Learned estimates of DFT results for real and hypothetical materials (not calculations).

F3Pd4Hf2 (C2/m)
functional: ML-r²SCAN
worst-axis ρ0λ: 199 ×10⁻¹⁶ Ω m²

DySc₃Mg₄ (P4/mmm)
functional: ML-r²SCAN
worst-axis ρ0λ: 17.4 ×10⁻¹⁶ Ω m²

ordered FeSiMo₀.₅W₀.₅Pd (I4mm)
functional: ML-r²SCAN
worst-axis ρ0λ: 42.2 ×10⁻¹⁶ Ω m²

CaRh₂Ga₂B (P4/mmm)
functional: ML-r²SCAN
worst-axis ρ0λ: 18.6 ×10⁻¹⁶ Ω m²